Estimates, from a fitted model

For each compound: ML-estimated band gap [eV]; ML-estimated volume per atom [Å³ per atom]; ML-estimated thermal conductivity k [W m⁻¹ K⁻¹]
Al$_{0.64}$In$_{0.13}$Ga$_{0.23}$C$_{0.4}$N$_{0.6}$ 2.97 11.95 9.6
cerium thulium telluride CeTmTe$_3$ 0.65 31.9 0.80
Ga$_{0.43}$Cu$_{0.4185}$Ag$_{0.0465}$Ge$_{0.565}$S$_2$ 2.47 20.6 1.82
P63mc Pb0.03Ni0.97I2 2.14 30.0 1.77
K2ZrCl4Br2 3.69 29.8 0.77
strontium calcium ruthenium oxide Sr$_{0.36}$Ca$_{0.64}$RuO$_3$ 0.39 11.64 2.96
La$_2$SiTeO$_4$ 2.83 16.82 3.01
Sr$_4$AlSbO$_8$ 4.39 13.56 1.83